1. hexagonal Ba9 Ge12 Si4 Y1 (10-13) surface [P6mm, No. 183]: ML-r2SCAN E$_{surf}$ 0.66 J/m^2
2. tetragonal Ir2 La1 Ta1 Zr1 [I-4m2, No. 119]: ML-r2SCAN bare plasma frequency ω$_{pl}$ 3.91 eV
3. Na2Si3O7 [P-421m], (001) surface: ML-r2SCAN E$_{surf}$ 0.61 J/m^2
4. K6UMo4O18 [P-1]: ML-r2SCAN predicted band-gap energy 2.78 eV